formula  space group  system  method  remark  donor level (0/1+) above E_v [eV]
magnesium orthosilicate (Mg₂SiO₄)  #113  vacancy on the Si sublattice  ML-r2SCAN with HSE06 band edges  further charges may be stable  1.72
hafnium pyrovanadate (HfV₂O₇)  #205  Co substituting for Hf  ML-r2SCAN with HSE06 band edges  further charges may be stable  0.88